- TiMo intermetallic (space group Fd3̄m), (Ti_Mo + Mo_Ti) defect complex, charge: 0: ML-r2SCAN formation energy of a close antisite pair -0.01 eV
- CaFe2O4-type BaLa₂O₄, V(O): ML-HSE06 (remark: further charges may be stable) (0/+) level relative to the valence band maximum 4.27 eV
- In0.1875Al0.0625Ga0.75As/Al0.8125Ga0.1875As on InP(001): ML-HSE06 + spin-orbit coupling (remark: this method failed a lab check) VBO (In₀.₁₈₇₅Al₀.₀₆₂₅Ga₀.₇₅As − Al₀.₈₁₂₅Ga₀.₁₈₇₅As) 0.36 eV
- titanium ruthenium osmium phosphide (Ti₆Ru₅OsP₆) (space group P312): ML-r2SCAN E_form -1.03 eV/atom
- strontium magnesium oxide (SrMg₂O₃) (space group Cmc2₁): ML-r2SCAN (remark: without LO-TO splitting) highest optical phonon frequency at Γ 634 cm-1
- HfPdGd₂ intermetallic (space group Pmmm): ML-LDA predicted energy band gap 0.00 eV
- Hf₄PtGa₃ intermetallic (space group Pmm2), (0 2 1)-oriented surface: ML-r2SCAN surface formation energy 1.86 J/m^2
- Co₂O₈P₂Sr (space group P1̄), at T = 300 K: ML-r2SCAN+U phonon thermal conductivity of the isotopically pure crystal 2.01 W/mK
- In₀.₂₅Ga₀.₇₅As₀.₄₃₇₅P₀.₅₆₂₅/In₀.₅Al₀.₅P heterojunction, coherently strained to (001)-oriented GaAs: ML-HSE06 + spin-orbit coupling (remark: this method failed a lab check) VBO (In₀.₂₅Ga₀.₇₅As₀.₄₃₇₅P₀.₅₆₂₅ − In₀.₅Al₀.₅P) 0.54 eV
- calcium scandium carbide (CaSc₂C) (space group P3̄m1): ML-r2SCAN E_form -0.36 eV/atom
- GaAs0.875P0.125/GaAs0.1875P0.8125 on In0.875Al0.125P(001): ML-HSE06 + spin-orbit coupling (remark: this method failed a lab check) CBO (GaAs₀.₁₈₇₅P₀.₈₁₂₅ − GaAs₀.₈₇₅P₀.₁₂₅) 0.11 eV
- 1L-WSSe (S side down)/Al (110): ML-r2SCAN+rVV10 with HSE06 band edges (remark: this method failed a lab check) Ec − EF at the interface 0.31 eV
- silver nickel sulfide (AgNi₂S₄) (space group P1): ML-r2SCAN lattice contribution to the thermal conductivity at 300 K (directional average, single isotope per element, r2SCAN + BTE) 1.82 W/mK
- 1L-SnO/HfN (100): ML-r2SCAN+rVV10 unrelaxed W_sep 1.18 J/m^2
- amorphous Ti54Zr30La16 oxide: ML-r2SCAN+rVV10 (remark: a learned potential made the glass) energy of formation -3.52 eV/atom
- Na5Y4Sn4O16F (space group I-4m2): ML-HSE06 electronic contribution to the dielectric constant 3.23